Estimates from a network trained on simulations for known or invented materials:

We ran ML-r2SCAN meta-GGA on a (01-13)-oriented surface of neodymium dioxymonocyanamide (Nd2O2(CN2)) in P-3m1 (remark: 4f levels left out) and found that its ionization energy is 5.17 eV.
When amorphous W–Ti–O–N (24.3 at.% W, 4.6 at.% Ti, 49.1 at.% O and 22 at.% N) is calculated with ML-r2SCAN+rVV10 (remark: a learned potential made the glass), the density is 6.77 g/cm³.
When amorphous Si25.6Ba3.4P3.4Al1.7O65.8 is calculated with ML-r2SCAN+rVV10 (remark: a learned potential made the glass), the formation energy is -2.96 eV/atom.
When P213 PtAl(111) on F-43m AlSb(110) is calculated with ML-r2SCAN+rVV10 with HSE06 band edges (remark: this method failed a lab check), the electron barrier is 1.04 eV.
When the (100) surface of La2TaNbO2N4 in Pmn21 is calculated with ML-r2SCAN meta-GGA, the surface energy is 1.37 J/m2.
When amorphous GeSbTe (atomic ratio Ge:Sb:Te = 38:6:56) is calculated with ML-r2SCAN+D3 (remark: a learned potential made the glass), the formation energy is 0.04 eV/atom.
We ran an ML model of a dielectric-dependent hybrid + SOC on CaSn0.5Ge0.5O3/NaSbO3 on LaScO3(001) (remark: this method failed a lab check) and found that its hole barrier from the first layer into the second is 0.07 eV.
We ran ML-r2SCAN meta-GGA on a-SiO2/a-HfO2 (oxide layer: 50% Sc + 50% Th) (remark: a learned potential made the glass; this method failed a lab check; the HfO2 is largely crystalline) and found that its threshold shift is -0.261 V.